Estimates for ideal, clean interfaces

Compound	Theory	Remark	Work of interfacial separation [J/m2]
Pm-3m Fe4N(100) on P-6m2 GaSe(0001)	estimated r2SCAN+rVV10	this method failed a lab check: work of separation	1.3
Fm-3m Au(110) on Cmcm ScGe2(021)	estimated r2SCAN+rVV10	-	2.3